Compound  Functional  Remark  Density (d) [g/cc]
amorphous W₀.₇Ga₀.₀₈B₀.₂₂  ML-r2SCAN meta-GGA  a learned potential made the glass  16.29
amorphous silicon zirconium oxynitride (Zr/(Si+Zr) = 0.14, N/(N+O) = 0.4)  ML-r²SCAN+rVV10  a learned potential made the glass  3.06
amorphous In₀.₀₉As₀.₃₁Se₀.₆  ML-r²SCAN+rVV10  a learned potential made the glass  4.68
amorphous Y₀.₅₇Al₀.₃₅P₀.₀₈O₁.₅₈  ML-r²SCAN+rVV10  a learned potential made the glass  4.35
amorphous Ta68Ge32 oxide  ML-r²SCAN+rVV10  a learned potential made the glass  6.40
amorphous In₀.₆₃Zn₀.₃Ge₀.₀₇O₁.₃₉  ML-r²SCAN+rVV10  a learned potential made the glass  6.42
amorphous Fe62Al22Si16  ML-r2SCAN meta-GGA  a learned potential made the glass  6.04
amorphous Ta₀.₆₂Ti₀.₂₄Ge₀.₁₄O₂.₃₁  ML-r²SCAN+rVV10  a learned potential made the glass  6.37
amorphous Si63Al37 oxide  ML-r²SCAN+rVV10  a learned potential made the glass  2.43
amorphous hafnium lutetium aluminum oxynitride (Lu/(Hf+Lu+Al) = 0.16, Al/(Hf+Lu+Al) = 0.09, N/(N+O) = 0.5)  ML-r²SCAN+rVV10  a learned potential made the glass  9.57
amorphous B₀.₈₅Ba₀.₁₂Al₀.₀₃O₁.₄₄  ML-r²SCAN+rVV10  a learned potential made the glass  2.71
amorphous Pb₀.₆₄Ge₀.₃₆O₁.₃₆  ML-r²SCAN+rVV10  a learned potential made the glass  7.11
amorphous Ca₀.₄₉Ta₀.₄₁Mg₀.₁O₁.₆₂  ML-r²SCAN+rVV10  a learned potential made the glass  5.60
amorphous Zn79Se16Sn5 oxide  ML-r²SCAN+rVV10  a learned potential made the glass  5.45
amorphous Si57Na24Al19 oxide  ML-r²SCAN+rVV10  a learned potential made the glass  2.36
amorphous Te71Nb29 oxide  ML-r²SCAN+rVV10  a learned potential made the glass  5.26
amorphous Ga₀.₄₉Mg₀.₄Ti₀.₁₁O₁.₃₅  ML-r²SCAN+rVV10  a learned potential made the glass  4.26
amorphous Fe67B14Ba13Zr6  ML-r2SCAN meta-GGA  a learned potential made the glass  6.28
amorphous Y88Si9Ba3 oxynitride with 46% N  ML-r²SCAN+rVV10  a learned potential made the glass  4.96
amorphous Sn18S71Se11  ML-r²SCAN+rVV10  a learned potential made the glass  3.15
amorphous Zr₀.₅₅Sr₀.₁₉Mg₀.₁₈Al₀.₀₈O₁.₅₉  ML-r²SCAN+rVV10  a learned potential made the glass  4.73
amorphous Al₀.₅₅Ti₀.₃₃Hf₀.₁₂O₁.₇₂  ML-r²SCAN+rVV10  a learned potential made the glass  4.41
amorphous Mg₀.₁₆Si₀.₄₂Se₀.₄₂  ML-r²SCAN+rVV10  a learned potential made the glass  3.28
amorphous Hf₀.₆Al₀.₂₅La₀.₁₅O₁.₈  ML-r²SCAN+rVV10  a learned potential made the glass  7.68